Machine-learning estimates, not calculations

Crystal, Theory, Remark, Work of separation (WoS) [J/m2]
Rb2PbCl6(110)/SrZrN2(10-14), estimated r2SCAN+rVV10, -, 1.1
IrGe(101)/La2Si2O7(001), estimated r2SCAN+rVV10, this method failed a lab check: work of separation, 1